Machine-learning estimates, not calculations

crystal & theory & remark & work of separation [J/m²] \\
\hline
Fd$\bar{3}$m Si (110) deposited on P$\bar{3}$m1 Mg$_{3}$Nb$_{6}$O$_{11}$ (0001) & ML-r²SCAN+rVV10 & - & 1.3 \\
I4/mmm Y$_{2}$BiO$_{2}$ (001) deposited on F$\bar{4}$3m TiPtGe (100) & ML-r²SCAN+rVV10 & this method failed a lab check: work of separation & 2.6 \\
P6$_{3}$/mmc VP (10$\bar{1}$0) deposited on Pm$\bar{3}$m HfIr$_{3}$ (100) & ML-r²SCAN+rVV10 & - & 4.6 \\
ZnGa$_{2}$O$_{4}$ (001) covered by Ca (111) & ML-r²SCAN+rVV10 & this method failed a lab check: a work of adhesion's change between two substrates & 1.9 \\
MgTiO$_{3}$ (10$\bar{1}$4) covered by Rh (001) & ML-r²SCAN+rVV10 & this method failed a lab check: a work of adhesion's change between two substrates & 1.3 \\
F-43m GaSb(100) on P-43n Ag3PO4(100) & ML-r²SCAN+rVV10 & - & 1.3 \\
P6$_{3}$/mmc Be (0001) deposited on P6$_{3}$/mmc Lu (10$\bar{1}$1) & ML-r²SCAN+rVV10 & - & 3.2 \\
Cmcm ZrTe$_{5}$ (010) deposited on I4/mmm WSi$_{2}$ (110) & ML-r²SCAN+rVV10 & - & 0.9 \\
Ta-terminated tungsten carbide-type TaN (10$\bar{1}$1) covered by Nb (110) & ML-r²SCAN+rVV10 & this method has passed no lab check, and failed one on pairs that react & 4.6 \\
Fm-3m Co2MnGe(100) on P-6m2 NbN(10-10) & ML-r²SCAN+rVV10 & - & 3.7 \\
Fm$\bar{3}$m SrO (100) deposited on I$\bar{4}$2m Cu$_{2}$CdSnS$_{4}$ (001) & ML-r²SCAN+rVV10 & - & 0.7 \\
P-421c Pd4Se(110) on P4/mmm CoPt(001) & ML-r²SCAN+rVV10 & - & 3.4 \\
C2/m As$_{2}$Te$_{3}$ (001) deposited on P2$_{1}$/c Ba$_{2}$Bi$_{2}$O$_{5}$ (100) & ML-r²SCAN+rVV10 & - & 0.5 \\
Fm-3m LaMg3(100) on Fm-3m HfO2(110) & ML-r²SCAN+rVV10 & this method failed a lab check: work of separation & 1.8 \\
R$\bar{3}$m Y$_{2}$C (0001) deposited on Pm$\bar{3}$m Na$_{3}$OCl (100) & ML-r²SCAN+rVV10 & this method failed a lab check: work of separation & 1.6 \\
P4/mbm YB$_{4}$ (001) deposited on Im$\bar{3}$m Mo (100) & ML-r²SCAN+rVV10 & - & 5.4 \\
Im$\bar{3}$m Na (100) deposited on Fm$\bar{3}$m LuS (100) & ML-r²SCAN+rVV10 & - & 0.4 \\
Pnma Ir$_{2}$Si (001) deposited on Fm$\bar{3}$m ZrN (100) & ML-r²SCAN+rVV10 & - & 3.1 \\
P6/mmm NbB$_{2}$ (10$\bar{1}$1) deposited on Fm$\bar{3}$m Ir (110) & ML-r²SCAN+rVV10 & - & 4.6 \\
Pm$\bar{3}$m MgAu (100) deposited on P6$_{3}$/mmc Ru (10$\bar{1}$0) & ML-r²SCAN+rVV10 & - & 3.3 \\
P$\bar{6}$2m Pd$_{2}$Ge (10$\bar{1}$0) deposited on Pm$\bar{3}$m YAg (111) & ML-r²SCAN+rVV10 & - & 3.2 \\
P4$_{2}$/mnm MgH$_{2}$ (100) deposited on Fddd RuGa$_{2}$ (111) & ML-r²SCAN+rVV10 & - & 1.2 \\
F$\bar{4}$3m AlSb (110) deposited on Fd$\bar{3}$m ZnGa$_{2}$O$_{4}$ (110) & ML-r²SCAN+rVV10 & - & 1.6 \\
Pm$\bar{3}$m CsPbF$_{3}$ (100) deposited on I4/mmm Na$_{2}$HgO$_{2}$ (001) & ML-r²SCAN+rVV10 & - & 0.5 \\